Machine-learning estimates for materials that may not exist:

Compound, Space group, Method, Result
Hf3Pd3Mo3C8 (0 0 1), "I-4m2, #119", ML-RPBE, adsorption energy of H by RPBE -0.22 eV
LaNb2B6 (1 1 0), "Immm, #71", ML-RPBE, adsorption energy of N by RPBE -1.34 eV